# Neural-network predictions for known or invented materials

[ML-DFT (r2SCAN)] YIrAs (I4₁md, no. 109): plasma frequency = 3.63 eV
[ML-r2SCAN+rVV10] Ge₅Sb₃Pd₁₈Pt₁₀ (R-3m, no. 166): bulk modulus = 194 GPa
[ML-DFT (r2SCAN)] Ti6Zn2CN (Fm-3m), (110) surface: work function = 3.26 eV
[ML-hybrid DFT (HSE06)] Sr4B2ON4 (Cmce), (100) surface, from the bulk band edges: ionization potential = 3.49 eV
[an ML model of a dielectric-dependent hybrid+SOC] YGaO3/Ba0.5Sr0.5GeO3 on Ba0.5Ca0.5HfO3(001) (remark: this method failed a lab check): hole barrier from the first layer into the second = -0.29 eV
[ML-DFT (r2SCAN)] CsVSnF₈ (I4/mcm, no. 140): estimated band gap = 1.25 eV
[ML-HSE06+SOC] Zn0.75Mg0.25Se/Ge0.875Sn0.125 on GaAs(001) (remark: this method failed a lab check): hole barrier from the first layer into the second = -1.92 eV
[ML-DFT (r2SCAN)] RhBe₂Al₄ (Cmcm, no. 63): bulk modulus = 123 GPa
[ML-r2SCAN+rVV10 with HSE06 band edges] Fm-3m Cu(111) on P-3m1 SrMg2As2(0001) (remark: this method failed a lab check): electron barrier = 0.69 eV
[an ML model of a dielectric-dependent hybrid+SOC] CaSnO3/PbSnO3 on PbHf0.25Sn0.75O3(001) (remark: this method failed a lab check): hole barrier from the first layer into the second = -1.20 eV
[ML-DFT (r2SCAN)] BaCaCN₂ (C2/m, no. 12): mean electron effective mass = 0.85 electron masses
[ML-r2SCAN+U] Li₃Ca₂Mn₆GaO₁₅ (P2₁/m, no. 11): shear modulus = 71 GPa